Machine-learning estimates for known or invented materials (not simulated directly)

Calculations on Na2Ta2Mn3O10 [Pc] with ML-r2SCAN+U and HSE06 yield a birefringence Δn of 0.182.